{"formula": "tetragonal nickel titanium molybdenum oxide NiTiMoO6", "sg": "No. 113", "xc": "ML-r²SCAN+U", "bulk modulus [GPa]": 191}
{"formula": "monoclinic PdPt2Ga2 intermetallic", "sg": "No. 12", "xc": "ML-r2SCAN", "bulk modulus [GPa]": 178}
{"formula": "MnNbCu3Ni7Sn4", "sg": "P-3m1", "xc": "ML-r2SCAN", "bulk modulus [GPa]": 158}
{"formula": "tetragonal Ba2Hf9In3Ru8 intermetallic", "sg": "No. 139", "xc": "ML-r2SCAN", "bulk modulus [GPa]": 65}
{"formula": "Sr3Ta2S7", "sg": "I4/mmm", "xc": "ML-r²SCAN+rVV10", "bulk modulus [GPa]": 83}
{"formula": "trigonal copper scandium hafnium nitride CuScHf2N4", "sg": "No. 164", "xc": "ML-r2SCAN", "bulk modulus [GPa]": 201}
{"formula": "ScCu2AgGe2B4", "sg": "P4/mmm", "xc": "ML-r2SCAN", "bulk modulus [GPa]": 141}
{"formula": "rhombohedral Nd3Cu2I2Se3", "sg": "No. 160", "xc": "ML-r2SCAN", "bulk modulus [GPa]": 35.9}
{"formula": "PrRhSe", "sg": "Pnma", "xc": "ML-r2SCAN", "bulk modulus [GPa]": 104}
{"formula": "orthorhombic zirconium aluminum tin carbide ZrAl2SnC2", "sg": "No. 19", "xc": "ML-r2SCAN", "bulk modulus [GPa]": 124}
{"formula": "trigonal manganese bismuth oxide Mn2BiO6", "sg": "No. 162", "xc": "ML-r2SCAN", "bulk modulus [GPa]": 183}
{"formula": "orthorhombic GaTa9Mg3SiC9", "sg": "No. 44", "xc": "ML-r2SCAN", "bulk modulus [GPa]": 210}
{"formula": "monoclinic Cd2Ge2AsP3", "sg": "No. 7", "xc": "ML-r2SCAN", "bulk modulus [GPa]": 70}
{"formula": "monoclinic Os2CuAl intermetallic", "sg": "No. 3", "xc": "ML-r2SCAN", "bulk modulus [GPa]": 262}
{"formula": "triclinic Cr2AlLiTe2Se3", "sg": "No. 1", "xc": "ML-r2SCAN", "bulk modulus [GPa]": 46.9}
{"formula": "Cu3Au2In", "sg": "P4/mmm", "xc": "ML-PBEsol", "bulk modulus [GPa]": 144}
{"formula": "monoclinic Mo2Mn2NaO10H3", "sg": "No. 12", "xc": "ML-r²SCAN+U+rVV10", "bulk modulus [GPa]": 59}
{"formula": "triclinic Sc3Ra3Te3P2Se7", "sg": "No. 1", "xc": "ML-r²SCAN+rVV10", "bulk modulus [GPa]": 35.5}
{"formula": "hexagonal NaGaSn intermetallic", "sg": "No. 194", "xc": "ML-PBEsol", "bulk modulus [GPa]": 32.3}
{"formula": "SnSeO4", "sg": "Cmmm", "xc": "ML-r2SCAN", "bulk modulus [GPa]": 172}
{"formula": "triclinic Ca8AgAs5AuI", "sg": "No. 1", "xc": "ML-r²SCAN+rVV10", "bulk modulus [GPa]": 46.9}
{"formula": "trigonal PdSn6Ga13Mn2Ba2", "sg": "No. 156", "xc": "ML-r2SCAN", "bulk modulus [GPa]": 54}
{"formula": "monoclinic neodymium calcium titanium oxide Nd2CaTiO6", "sg": "No. 14", "xc": "ML-r2SCAN", "bulk modulus [GPa]": 154}
{"formula": "AgCrO(MoO4)", "sg": "C2/c", "xc": "ML-r²SCAN+U", "bulk modulus [GPa]": 94}